Estimated by a model fitted to DFT

{"compound": "film of orthorhombic Nb3B4(001) on rhombohedral KBrO3(11-20)", "method": "estimated r2SCAN+rVV10", "remark": "this method failed a lab check: work of separation", "work of separation [J/m²]": 5.56}
{"compound": "film of cubic Ti2C(110) on tetragonal FeGa3(101)", "method": "estimated r2SCAN+rVV10", "remark": "this method failed a lab check: work of separation", "work of separation [J/m²]": 4.36}
{"compound": "film of FeB-type TiB(101) on cubic ScS(100)", "method": "estimated r2SCAN+rVV10", "work of separation [J/m²]": 2.41}
{"compound": "R-3c Zr3O(0001) on I4/mcm Ta5Si3(110)", "method": "estimated r2SCAN+rVV10", "work of separation [J/m²]": 4.11}
{"compound": "film of cubic LaMg2(111) on trigonal La2O2Se(0001)", "method": "estimated r2SCAN+rVV10", "remark": "this method failed a lab check: work of separation", "work of separation [J/m²]": 0.92}
{"compound": "film of hexagonal InN(0001)B on rhombohedral Sb2Te3(0001)", "method": "estimated r2SCAN+rVV10", "work of separation [J/m²]": 0.67}
{"compound": "Pm-3m Ni3Ge(100) on I4/mmm Y2BiO2(001)", "method": "estimated r2SCAN+rVV10", "work of separation [J/m²]": 3.27}
{"compound": "film of monoclinic Ta2Se3(10-1) on cuprite Cu2O(110)", "method": "estimated r2SCAN+rVV10", "remark": "this method failed a lab check: work of separation", "work of separation [J/m²]": 0.88}
{"compound": "film of face-centered cubic Al(111) on TiAl3-type NbGa3(101)", "method": "estimated r2SCAN+rVV10", "work of separation [J/m²]": 2.51}
{"compound": "I4/m Nb4N5(100) on I4/mmm Ba2ZnN2(001)", "method": "estimated r2SCAN+rVV10", "remark": "this method failed a lab check: work of separation", "work of separation [J/m²]": 2.09}
{"compound": "film of cubic HfO2(111) on tetragonal CuAlS2(101)", "method": "estimated r2SCAN+rVV10", "work of separation [J/m²]": 1.4}
{"compound": "Cmcm LaRh(010) on Pm-3m LuPd(110)", "method": "estimated r2SCAN+rVV10", "work of separation [J/m²]": 1.81}
{"compound": "film of monoclinic NbAs2(20-1) on tetragonal ZnP2(001)", "method": "estimated r2SCAN+rVV10", "remark": "this method failed a lab check: work of separation", "work of separation [J/m²]": 0.97}
{"compound": "film of face-centered cubic Pb(110) on orthorhombic ScAlN2(100) [wurtzite (11-20)]", "method": "estimated r2SCAN+rVV10", "remark": "this method failed a lab check: work of separation", "work of separation [J/m²]": 0.87}
{"compound": "film of cubic V3Sb(100) on orthorhombic Ni2Si(001)", "method": "estimated r2SCAN+rVV10", "work of separation [J/m²]": 4.16}
{"compound": "film of monoclinic Nb2Se3(10-1) on scheelite HfGeO4(001)", "method": "estimated r2SCAN+rVV10", "remark": "this method failed a lab check: work of separation", "work of separation [J/m²]": 0.62}
{"compound": "film of body-centered cubic Mo(110) on cuprite Cu2O(110)", "method": "estimated r2SCAN+rVV10", "remark": "this method failed a lab check: work of separation", "work of separation [J/m²]": 2.78}
{"compound": "film of pyrite-type PdAs2(111) on rhombohedral Al4C3(0001)", "method": "estimated r2SCAN+rVV10", "remark": "this method failed a lab check: work of separation", "work of separation [J/m²]": 1.36}
{"compound": "film of full-Heusler Co2FeSi(110) on CaF2-type NiSi2(110)", "method": "estimated r2SCAN+rVV10", "work of separation [J/m²]": 3.62}
{"compound": "film of orthorhombic Sr2Sn(101) on monoclinic LaNbO4(110)", "method": "estimated r2SCAN+rVV10", "work of separation [J/m²]": 1.54}
{"compound": "film of tetragonal SrNb4O6(001) on cubic Fe(111)", "method": "estimated r2SCAN+rVV10", "work of separation [J/m²]": 1.89}
{"compound": "film of B1 KF(100) on orthorhombic ZnAs(100)", "method": "estimated r2SCAN+rVV10", "work of separation [J/m²]": 0.23}
{"compound": "Fm-3m ScAs(100) on Fm-3m LaMg3(111)", "method": "estimated r2SCAN+rVV10", "work of separation [J/m²]": 1.37}
{"compound": "Zn(0001)/ZnTiO3(10−14) interface", "method": "estimated r2SCAN+rVV10", "remark": "this method failed a lab check: a work of adhesion's change between two substrates", "work of separation [J/m²]": 0.63}